Estimates, from a fitted model

For each compound: ML-estimated melting point [K]; ML-estimated shear modulus [GPa]; ML-estimated atomic volume [Å³]; ML-estimated highest phonon frequency [wavenumbers]
Al5Te12Y3 1257 17.7 31.3 338
BaIn2 1182 22.4 33.3 136
La0.3Ce0.7H0.92I2 1108 14.5 30.8 697
CsORb 800 7.0 28.8 271
Ge2Sb 725 32.4 24.1 210
O4Re 423 10.5 15.72 1078
La8Sn5Zn2 1567 29.4 31.0 162
Cl4Li2Mg 799 15.7 19.90 364